Surrogate-model predictions for real and hypothetical materials

## amorphous In₃₄Ga₈Se₅₈ (at.%)
ML-r2SCAN+rVV10 results
remark: a learned potential made the glass
dens.: 5.50 g cm⁻³

## monolayer SnS2 on Re(10-10)
ML-r2SCAN+rVV10 with HSE06 band edges results
remark: this method failed a lab check
Schottky barrier Φ_n: 0.87 eV

## Fe (Fm3̄m, cubic), dilute Si solute
ML-DFT-r2SCAN results
dissolution energy from the elemental solute: -1.00 eV

## fcc Ag, dilute Ti solute
ML-DFT-r2SCAN results
dissolution energy from the elemental solute: 0.60 eV

## CuSnF₄ (P4/nmm, tetragonal)
ML-DFT-HSE06 results
high-frequency relative permittivity: 3.10

## Ca₀.₅Ba₀.₅SnO₃/BaTi₀.₇₅Sn₀.₂₅O₃, coherently strained to (001)-oriented SrZr₀.₅Hf₀.₅O₃
an ML model of a dielectric-dependent hybrid + spin-orbit coupling results
remark: this method failed a lab check
VBM of Ba₀.₅Ca₀.₅SnO₃ relative to BaSn₀.₂₅Ti₀.₇₅O₃: -0.68 eV

## CaNi₂SiH (Cmcm, orthorhombic)
ML-DFT-r2SCAN results
predicted bandgap energy: 0.00 eV

## Ba₃(BO₃)P (P6₃/mmc, hexagonal), F_O center, under the most favorable growth conditions for the defect
ML-r2SCAN with HSE06 band edges results
remark: further charges may be stable
defect formation energy at mid-gap: 1.26 eV